Estimated by a model fitted to DFT

* alpha-Al2O3 (space group R-3c), Hf_Al-In_Al complex: ML-predicted HSE06 binding energy (positive if they attract) (between neutral defects) 0.44 eV
* wurtzite AlN, Y_Al-K_i pair: estimated HSE06 equilibrium binding energy at mid-gap 0.17 eV
* 4H-SiC, F on C's site next to Mg on Si's site: surrogate HSE06 equilibrium binding energy at mid-gap 3.4 eV
* HfZrO4 (space group Pc), Ag on Zr's site next to C on O's site, an ordered alloy: estimated HSE06 binding energy of the complex formed via Ag_Zr(-2) + C_O(+6) → Ag_Zr–C_O(+4) 3.29 eV
* ferroelectric orthorhombic HfO2, extra Mn atom between lattice sites as a nearest neighbour of the Sc-on-Hf substitution: ML-predicted HSE06 binding energy of the complex formed via Sc_Hf(-1) + Mn_i(-1) → Sc_Hf–Mn_i(-2) 0.05 eV
* monoclinic Ga2O3, lithium atom at an interstitial site beside titanium replacing a gallium atom: ML-HSE06 fixed-charge binding energy for Ti_Ga(0) + Li_i(+1) → Ti_Ga–Li_i(+1) 0.03 eV